Formula  Symmetry  Functional  Result
monoclinic Cs$_{2}$AgVO$_{4}$  P2$_{1}$/m, #11  ML-DFT-r2SCAN  r2SCAN band gap without spin-orbit coupling 3.21 eV
monoclinic ZrSc$_{3}$Zn$_{8}$  Cm, #8  ML-DFT-r2SCAN  R$_{min}$ at the reflectivity dip 40.4 %